At the ML-r²SCAN level, SrCa5Ni3Ag3Pd (P21/m) shows a rigidity modulus of 20.7 GPa.
At the ML-r2SCAN+rVV10 level, monoclinic BeSiAs2 (P21/c) shows a rigidity modulus of 55 GPa.
According to ML-r²SCAN, monoclinic lanthanum beryllium gold fluoride La4BeAu10F6 (C2/m) has a rigidity modulus of 24.7 GPa.
According to ML-r²SCAN, SrPr2Nb3Ge3 (Pmmn) has a rigidity modulus of 39.3 GPa.
At the ML-r²SCAN level, Sr2NiSn3 (C2/c) shows a rigidity modulus of 27.4 GPa.
According to ML-r²SCAN, trigonal cesium lithium titanium fluoride CsLiTiF6 (P312) has a rigidity modulus of 9.8 GPa.
According to ML-r²SCAN, monoclinic NaBaS2O3·H2O (Pc) has a rigidity modulus of 16.5 GPa.
According to ML-r²SCAN, hexagonal cesium potassium fluoride Cs2KF4 (P-6m2) has a rigidity modulus of 10.7 GPa.
According to ML-r²SCAN, hexagonal VRu6 intermetallic (P63/m) has a rigidity modulus of 168 GPa.
At the ML-r²SCAN level, rhombohedral Li2La3Pt4C6P5 (R3m) shows a rigidity modulus of 60 GPa.
At the ML-r²SCAN level, monoclinic calcium manganese cobalt arsenide CaMnCoAs2 (Cm) shows a rigidity modulus of 27.2 GPa.
According to ML-r2SCAN+U+rVV10, monoclinic Te(H2AsO4)2·2H2O (P21/c) has a rigidity modulus of 12.7 GPa.
According to ML-r2SCAN+rVV10, orthorhombic TaSi38BC40 (Pmm2) has a rigidity modulus of 206 GPa.
At the ML-r²SCAN level, hexagonal strontium ruthenium nitride Sr3RuN3 (P63/m) shows a rigidity modulus of 36.7 GPa.
According to ML-r²SCAN, monoclinic La2Al2Cu2Pd3Pt3 (C2/m) has a rigidity modulus of 40.7 GPa.
At the ML-r²SCAN level, monoclinic Ba3TeO6 (P21/c) shows a rigidity modulus of 33.2 GPa.
At the ML-r²SCAN level, monoclinic barium terbium silver sulfide BaTbAgS3 (C2/m) shows a rigidity modulus of 29.4 GPa.
According to ML-GGA-PBEsol, RhPd2Zn3 (P4/mmm) has a rigidity modulus of 68 GPa.
According to ML-r²SCAN, Ba4ZrAl2TeO8 (P213) has a rigidity modulus of 38.2 GPa.
According to ML-r²SCAN, orthorhombic Na4Cd3V3O12Br (Pnma) has a rigidity modulus of 21.6 GPa.
At the ML-r²SCAN level, triclinic strontium vanadium molybdenum oxide Sr12V7MoO32 (P1) shows a rigidity modulus of 35.1 GPa.
According to ML-r2SCAN+rVV10, trigonal Sr2Li8Al5Ag2 intermetallic (P-3m1) has a rigidity modulus of 24.2 GPa.
At the ML-r²SCAN level, orthorhombic rubidium platinum aluminum oxide RbPtAlO4 (Imma) shows a rigidity modulus of 54 GPa.
According to ML-r²SCAN, orthorhombic V6WRu5 intermetallic (Cmmm) has a rigidity modulus of 112 GPa.
According to ML-r2SCAN+U, Mg3As5O4(NO3)4 (P1) has a rigidity modulus of 21.4 GPa.
According to ML-r²SCAN, monoclinic lithium cobalt nitride Li2CoN (C2/m) has a rigidity modulus of 34.4 GPa.
At the ML-r²SCAN level, HfIr2Zn (P4/mmm) shows a rigidity modulus of 94 GPa.
At the ML-r²SCAN level, monoclinic Sr2In2Al intermetallic (C2/m) shows a rigidity modulus of 24.0 GPa.
At the ML-r²SCAN level, BaSrPrNbO6 (P-1) shows a rigidity modulus of 59 GPa.
At the ML-r²SCAN level, rhombohedral TaAl3Zn2 intermetallic (R-3m) shows a rigidity modulus of 77 GPa.
At the ML-r²SCAN level, cubic lanthanum cobalt germanide La4Co7Ge6 (Im-3m) shows a rigidity modulus of 50 GPa.
At the ML-r²SCAN level, tetragonal PrNi5Ga2 intermetallic (P4/mmm) shows a rigidity modulus of 50 GPa.